melt-quenched amorphous Ge39Sb16Se45 was studied in ML-r2SCAN+rVV10 (remark: a learned potential made the glass), where its formation energy equals -0.08 eV/atom. InPd4Sb12 (space group Im-3) was studied in ML-r2SCAN+rVV10, where its ω_p equals 3.65 eV. AlAuMoO6 (space group P-1) was studied in ML-r2SCAN, where its predicted bandgap energy equals 1.83 eV. Within ML-HSE06, Al5GdLu2O12 (space group Fmm2) is found to have a predicted bandgap energy of 6.22 eV. A substitutional Cr impurity at the Sc site (Cr(Sc)) in Ba2GaS5Sc (space group Cmc21) was studied in ML-HSE06 (remark: further charges may be stable), where its (1-/0) defect level above the top of the valence band equals 1.61 eV. The Ga–Ge antisite pair in Ga3Ge2 (space group Cmce) (charge: 0) was studied in ML-r2SCAN, where its formation energy of a close antisite pair equals 0.15 eV. Within ML-r2SCAN, Ta3Ni on amorphous HfSiO4 with 2 O/nm² between them (remark: a learned potential made the glass; this method failed a lab check) is found to have an effective work function (EWF) of 4.26 eV. Within ML-HSE06, the Cl vacancy (V(Cl)) in Cl6K2Th (space group C2/c) (remark: further charges may be stable) is found to have a (0/1+) defect level above the top of the valence band of 4.62 eV. Within ML-r2SCAN+U, SrNiO2 (space group Cmcm) is found to have an electron effective mass m* of 1.56 m_e. Within ML-r2SCAN+rVV10 with HSE06 band edges, an arsenic(0001) [R-3m] contact on lead sulfide (111) [Fm-3m] (remark: this method failed a lab check) is found to have a Schottky barrier to the conduction band of 0.38 eV. Within ML-r2SCAN with HSE06 band edges, the 6H-SiC(0001)–BeCu interface (remark: this method failed a lab check) is found to have a Schottky barrier to the conduction band of 1.10 eV. Within ML-r2SCAN, the cadmium sulfide (0001)–V3Pd interface is found to have an interfacial energy σ of 0.12 J/m².